Task: estimate the ML-r2SCAN+rVV10 result for the (010) surface of RbCrSnO4 (space group Pm).
Answer: surface energy 1.02 J/m2